Estimated by a model fitted to DFT

monoclinic HfO2, interstitial cobalt paired with yttrium on the hafnium site (Co(i)–Y(Hf)) / surrogate HSE06 / pair binding energy (Y(Hf) (q = -1) + Co(i) (q = +1) → (Y(Hf)–Co(i)) (q = 0), positive = bound) 0.42 eV
CuAu-type In0.5Ga0.5As, interstitial fluorine paired with interstitial chlorine (F(i)–Cl(i)), ordered arrangement of the alloy atoms / surrogate HSE06 / pair binding energy (n-type limit, EF = Ec, positive = bound) 0.41 eV
beta-Ga2O3, interstitial sodium paired with scandium on the gallium site (Na(i)–Sc(Ga)) / ML-predicted HSE06 / pair binding energy (neutral defects, positive = bound) 0.07 eV
4H-CSi (P6_3mc), interstitial fluorine paired with a carbon monovacancy (F(i)–V(C)) / estimated HSE06 / pair binding energy (V(C) (q = +1) + F(i) (q = -1) → (V(C)–F(i)) (q = 0), positive = bound) 2.56 eV
2H-Se2W, tungsten monovacancy paired with potassium on the tungsten site (V(W)–K(W)) / surrogate HSE06 / pair binding energy (K(W) (q = 0) + V(W) (q = 0) → (K(W)–V(W)) (q = 0), positive = bound) 3.13 eV
wurtzite ZnO (P63mc), P on Zn's site next to Sn on Zn's site / ML-predicted HSE06 / pair binding energy (P(Zn) (q = +1) + Sn(Zn) (q = +1) + e⁻ → (P(Zn)–Sn(Zn)) (q = +1), positive = bound) 0.47 eV
c-Si, substitutional titanium paired with substitutional tellurium (Ti(Si)–Te(Si)) / surrogate HSE06 / pair binding energy (neutral defects, positive = bound) 0.7 eV
cubic O3Sc2 (Ia-3), silicon on the oxygen site paired with phosphorus on the scandium site (Si(O)–P(Sc)) / ML-HSE06 / pair binding energy (EF = Ev + Eg/2, positive = bound) 2.43 eV
cubic diamond (C), substitutional rhenium paired with substitutional boron (Re(C)–B(C)) / ML-predicted HSE06 / pair binding energy (neutral defects, positive = bound) 5.62 eV
monoclinic ordered Hf0.5Zr0.5O2 (Pc), lithium on the hafnium site paired with boron on the hafnium site (Li(Hf)–B(Hf)), ordered arrangement of the alloy atoms / estimated HSE06 / pair binding energy (Fermi level at the host's own trapped hole's level, positive = bound) 1.21 eV
α-quartz SiO2 (P3221), Hf on Si's site next to S on O's site / ML-estimated HSE06 / pair binding energy (Hf(Si) (q = 0) + S(O) (q = +2) + h⁺ → (Hf(Si)–S(O)) (q = +3), positive = bound) 2.34 eV
zinc-blende InP (F-43m), interstitial iron paired with oxygen on the phosphorus site (Fe(i)–O(P)) / ML-predicted HSE06 / pair binding energy (O(P) (q = +1) + Fe(i) (q = 0) → (O(P)–Fe(i)) (q = +1), positive = bound) 0.43 eV